Neural-network predictions for materials that may not exist (not first-principles results):

Crystal & Space group & System & Functional & Remark & Result \\
\hline
trigonal K$_2$FeP$_2$S$_6$ & P3 & (11$\bar{2}$0) slab & ML-DFT-r2SCAN & - & ionization potential 4.56 eV \\
BaZn2 & C2/c & - & ML-DFT-r2SCAN & - & formation energy -0.19 eV per atom \\
tetragonal TaV$_3$O$_{10}$ & P4/n & - & an ML model of an optimally tuned hybrid with spin-orbit coupling & - & estimated band gap 2.87 eV \\
monoclinic NaAl$_2$I$_6$ & C2/c & - & ML-DFT-HSE06 & - & estimated band gap 3.58 eV \\
Ba solute in Rh at 850 K & - & - & ML-DFT-r2SCAN & - & free energy of segregation to grain boundaries -2.13 eV \\
tetragonal manganese thiogallate & I$\bar{4}$ & - & ML-DFT-r2SCAN & without LO-TO splitting & highest zone-center phonon frequency 361 cm⁻¹ \\
amorphous Al59Ag41 oxide & - & - & ML-r2SCAN+rVV10 & a learned potential made the glass & formation energy -2.35 eV/atom \\
LuScO3 & R-3 & - & an ML model of a calculation of effective masses (r2SCAN on HSE06's structure, without spin-orbit coupling) & - & mean hole mass 2.88 mₑ \\
LaP5O14 & P1 & (101) surface & ML-DFT-r2SCAN & - & ionization potential 8.00 eV \\
CaS (100) (Fm$\bar{3}$m) contacted by MnIr (112) (P4/mmm), lattice match 2 & - & - & ML-r2SCAN+rVV10 with HSE06 band edges & this method failed a lab check & electron barrier 1.04 eV \\
amorphous La54Hf24Zr22 oxide & - & - & ML-r2SCAN+rVV10 & a learned potential made the glass & formation energy -3.74 eV/atom \\
orthorhombic DyAl$_2$PBr$_6$ & Cmcm & - & ML-DFT-HSE06 & - & electronic permittivity 3.47 \\
amorphous HfO$_2$–Al$_2$O$_3$–La$_2$O$_3$–ZrO$_2$ (49.7 mol% HfO$_2$, 20 mol% Al$_2$O$_3$, 17.9 mol% La$_2$O$_3$, 12.4 mol% ZrO$_2$) & - & - & ML-r2SCAN+rVV10 & a learned potential made the glass & Young's modulus 119 GPa \\
tetragonal Nb$_9$Al$_6$Re$_3$C$_8$ & P$\bar{4}$m2 & - & ML-DFT-r2SCAN & - & bulk modulus 230 GPa \\
hexagonal Er$_3$CuSnS$_7$ & P6$_3$ & N$_\text{S}$ & ML-r2SCAN with HSE06 band edges & further charges may be stable; 4f levels left out & transition level above valence band (0/-1) 0.78 eV \\
amorphous Si75Nb20H5 at 2.205 g/cm³ & - & - & ML-r2SCAN+rVV10 & a learned potential made the glass & Young's modulus 119 GPa \\